ML estimates for real and hypothetical materials (not calculations).

With ML-r2SCAN, we obtain for Sr₃(PO₄)₂ in C2/c (remark: without LO-TO splitting) a highest optical phonon frequency at Γ of 1102 1/cm. With ML-r²SCAN+rVV10, we obtain for chalcopyrite LiGaSe₂ (remark: without LO-TO splitting) a highest optical phonon frequency at Γ of 351 1/cm. With ML-r2SCAN, we obtain for KLi2YP2 in P-1 (remark: without LO-TO splitting) a highest optical phonon frequency at Γ of 407 1/cm. With ML-r2SCAN, we obtain for LaPd₄B in P4mm (remark: without LO-TO splitting) a highest optical phonon frequency at Γ of 484 1/cm.